All values below are estimates from a machine-learned model of what the named method would give, not calculations or measurements. Some random noise has been added.

The estimated r2SCAN number for the separation energy per unit area (after relaxation, impurity kept on the side that minimizes the energy) of the interface between W(110) and MgO(001) containing a sheet density of 1.1e15 nitrogen atoms per cm² (remark: not checked against measurements) is 0.5 J/m^2.
Entry for a layer of CoAl(110) on a substrate of TiC(001) with 8.9 atoms of sulfur per square nanometre sandwiched between them (remark: this method has passed no lab check, and failed one on pairs that react): estimated r2SCAN+rVV10 work of separation (relaxed separated slabs minus the joined interface, per unit area, with the impurity on its preferred side) = 0.7 J/m^2.
Next is a film of Au(111) on NbC(110) with 7.1 atoms/nm² of fluorine at the interface (remark: this method has passed no lab check, and failed one on pairs that react), where estimated r2SCAN+rVV10 puts the relaxed separation work at 0.40 J/m^2.
Estimated r2SCAN+rVV10 relaxed film-substrate work of separation for the Re(0001)-on-MoO<sub>2</sub>(010) interface carrying hydrogen impurities at 3.7e14 cm⁻² (remark: this method has passed no lab check, and failed one on pairs that react): about 2.1 J/m^2.
